# Predictions of a model fitted to DFT (not calculations)

ML-DFT (r2SCAN) run on PtTiZr2 (#63) finished: ε_2^inter(1.25 eV) = 38.7
ML-r²SCAN+rVV10 run on Mg4HfYSr2 (#10) finished: worst-axis ρ_0λ = 33.9 ×10⁻¹⁶ Ω m²
ML-DFT (r2SCAN) run on NiHPO3 (#148), temperature: 300 K finished: phonon thermal conductivity κ_ph in grains of size 100 nm = 4.4 W m-1 K-1
ML-r²SCAN+SOC run on C14H15NO3 (#4) finished: spin splitting ΔE_VB = 0.01 meV
ML-GW (G0W0@HSE06) run on Cd3SeS2 (#9) finished: estimated direct band gap = 2.33 eV
ML-DFT (r2SCAN) run on BeCu6GeS8 (#216) finished: charge-current spin polarization P_j = -3 %
ML-r²SCAN+U and HSE06 run on AmOI (Pca21) finished: intensity of the strongest infrared line = 776 km/mol
ML-DFT (r2SCAN) run on AlMgSc (#189) finished: lowest plasmon energy = 13.2 eV
ML-DFT (r2SCAN) run on La3SnGe (Fmmm) finished: ε_2^inter(1 eV) = 27.1
ML-DFT (r2SCAN) run on Al2Ni6Er3 (#229) finished: reflectivity at 650 nm = 67.1 %
ML-DFT (r2SCAN) run on Ca4Fe3Cu21Ag2Ge28Pt14 (#12) finished: opaque-surface solar absorptance α_sol = 39.1 %
ML-r²SCAN+rVV10 run on a-Si0.54La0.42Zn0.04O1.75 (remark: a learned potential made the glass) finished: average bond length = 2.146 angstrom
ML-DFT (r2SCAN) run on SnZn2La4 (#139) finished: volume-normalised absorption cross-section of a small spherical particle in water over 400–700 nm = 19.7 μm²/μm³
ML-DFT (r2SCAN) run on Y6SrP3S2 (C2/m) finished: reflectivity at 450 nm = 24.9 %
ML-DFT (r2SCAN) run on Nb6Mg4N12Te (#217) finished: volume per atom = 14.5 Å3/atom
ML-r²SCAN+rVV10 run on Ga2Cu2S3Se (#5) finished: elastic constant C33 = 128 GPa